Surrogate-model predictions

crystal	theory	remark	result
hexagonal GaS(0001) on top of SiC(111)B [F-43m]	estimated r²SCAN+rVV10	-	separation work 0.57 J/m²
Au(111)/PdSi(011) (MnP type)	estimated r²SCAN+rVV10	this method has passed no lab check, and failed one on pairs that react	ideal work of separation (W_sep) 2.41 J/m²